These calculated values have been blurred a little, so none is exact

The nearest-neighbour configuration of Lu on the Hf sublattice and N occupying one O site in baddeleyite-type HfO2 was studied in approximate HSE06 (remark: the host may rearrange around Lu_Hf–N_O(+1)), where its (+1/-2) level measured from the valence band maximum equals 1.85 eV.